Estimated by a model fitted to DFT

| formula | space group | system | functional | result |
|---|---|---|---|---|
| Al2O3 | R-3c | Ta migration by the vacancy mechanism, corundum, on Al's site, paired with a vacancy of Al, charge -1 | estimated HSE06 | migration barrier 2.72 eV |
| zincblende zinc sulfide | - | diffusion of interstitial vanadium, +1 charge state | ML-DFT-HSE06 | migration barrier 1.03 eV |
| HfO2 | P21/c | interstitial Fe diffusion, monoclinic, charge +1 | ML-r2SCAN | migration energy 2.86 eV |
| ZrO2 | P21/c | Co interstitial [+1], monoclinic | ML-r2SCAN | diffusion barrier 2.88 eV |
| SiC | P63mc | Lu migration by the interstitial mechanism, 4H, charge +3 | surrogate r2SCAN | migration energy 2.36 eV |
| CdTe | F-43m | F_Te bound to a nearest-neighbour Te vacancy [+1], zinc-blende | ML-estimated r2SCAN | activation energy for migration 1.6 eV |
| Rh | - | Rh-site Zr with an adjacent Rh vacancy, fcc | ML-predicted r2SCAN | diffusion barrier 1.96 eV |